Estimated by a model fitted to DFT

the baddeleyite-type ZrO$_{2}$ (001)–Ti (0001) interface was studied in ML-r2SCAN+rVV10 (remark: this method failed a lab check: a work of adhesion's change between two substrates), where its work of separation equals 3.1 J/m².